{"compound": "P6₃mc ZnO(10-10)/R-3m MgCN₂(01-12)", "method": "ML-r²SCAN+rVV10", "remark": "this method failed a lab check", "work per unit area to separate the interface into two free surfaces [J m-2]": 0.92}
{"compound": "Pm-3m HfRu(100)/Pm-3m K₃AuO(110)", "method": "ML-r²SCAN+rVV10", "remark": "this method failed a lab check", "work per unit area to separate the interface into two free surfaces [J m-2]": 1.50}
{"compound": "P-31m Ta₂N(11-2-1)/P6₃/mmc Ru(0001)", "method": "ML-r²SCAN+rVV10", "remark": "this method failed a lab check", "work per unit area to separate the interface into two free surfaces [J m-2]": 4.98}
{"compound": "P6/mmm ZrB₂(10-11)/F-43m InSb(100)", "method": "ML-r²SCAN+rVV10", "remark": "this method failed a lab check", "work per unit area to separate the interface into two free surfaces [J m-2]": 1.79}